crystal	space group	system	theory	remark	(+/0) level relative to the valence band maximum [eV]
GaLuP2	I-42d	interstitial P	ML-r2SCAN+rVV10 with HSE06 band edges	further charges may be stable	0.74